## Ba3Ca2IrPdO9 (P-1)
ML-r2SCAN meta-GGA results
r2SCAN-calculated ε_inf: 5.91

## Tl2S3 (C2/m)
ML-r²SCAN+rVV10 results
remark: without LO-TO splitting
highest Γ-point phonon frequency: 379 cm⁻¹

## MgCd2ZnSe4 (I-4), Li on Cd's site
ML-r²SCAN+rVV10 with HSE06 band edges results
remark: further charges may be stable
(+/0) donor level above the valence band: 0.14 eV

## Rb₂InGe₄As₇ (R3m, rhombohedral), (101̄4) surface plane
ML-r2SCAN meta-GGA results
surface energy per unit area: 0.36 J/m^2

## strontium vanadium copper selenide Sr₄V₃Cu₉Se₁₅ (C2, monoclinic)
ML-r²SCAN+rVV10 results
direction-averaged phonon thermal conductivity of the isotopically pure crystal at 300 K from the Boltzmann transport equation with r2SCAN: 0.53 W m⁻¹ K⁻¹

## Ba4Ga2O7 (P21/c), F on O's site, in the growth that favours it most
ML-r²SCAN with HSE06 band edges results
remark: further charges may be stable
formation energy with the Fermi level at midgap: 0.13 eV

## AgFe on amorphous ZrO2
ML-r2SCAN meta-GGA results
remark: a learned potential made the glass; this method failed a lab check
effective work function (EWF): 4.02 eV

## β-MoTe₂(001) on an orthorhombic BaTiO₃(100) substrate
ML-r²SCAN+rVV10 results
remark: this method failed a lab check
W_sep: 0.45 J/m^2

## rubidium scandium gallium oxide Rb₂ScGaO₄ (P2/m, monoclinic)
ML-r2SCAN meta-GGA results
CBM effective mass: 0.45 m_0

## V-Pd-In compound VPd₉In₂ (P4/mmm, tetragonal), single In ↔ V site swap, charge: 0
ML-r2SCAN meta-GGA results
formation energy of a close antisite pair: 0.09 eV

## Ru(101̄1) on a La₂TiO₅(001) substrate
ML-r²SCAN+rVV10 with HSE06 band edges results
remark: this method failed a lab check
n-SBH: 1.68 eV

## Sr2GeSe4 (Ama2), F on Se's site
ML-HSE06 hybrid DFT results
remark: further charges may be stable
(+/0) donor level above the valence band: 1.69 eV